| Crystal | Symmetry | Functional | Static dielectric constant ε0 |
|---|---|---|---|
| In3 Na4 S8 Sc1 | R-3m, no. 166 | ML-r2SCAN meta-GGA | 16 |
| H8 O8 Pt1 Sr2 | P21/c, no. 14 | ML-r2SCAN and HSE06 | 8 |
| Ca2 Cu1 Pd1 Se3 V1 | P-1, no. 2 | ML-r2SCAN+rVV10, with PBEsol+U's ε∞ | 21 |
| Mg1 Sc2 Se4 | R3m, no. 160 | ML-r2SCAN and r2SCAN+rVV10 | 14 |
| CaZn2Al2N4 | Cm | ML-r2SCAN meta-GGA | 15 |
| H3 I1 Na2 O6 | C2/c, no. 15 | ML-r2SCAN meta-GGA | 6.4 |
| Al2 Ca1 S6 Si1 | Cccm, no. 66 | ML-r2SCAN+rVV10, with HSE06's ε∞ | 8 |
| As1 Sb1 Sr2 Zn1 | Cmc21, no. 36 | ML-r2SCAN and r2SCAN+rVV10 | 16 |